Learned estimates of DFT results for real and hypothetical materials (not simulated directly):

With ML-r2SCAN with HSE06's shift, we obtain for amorphous Ba67Sr18B15 oxide (remark: a learned potential made the glass; this method failed a lab check) an estimated Tauc gap of 3.79 eV.
Calculations on amorphous Al0.73Mg0.16Hf0.08Nb0.03O1.49 with ML-r2SCAN with HSE06's shift (remark: a learned potential made the glass; this method failed a lab check) yield an estimated Tauc gap of 4.94 eV.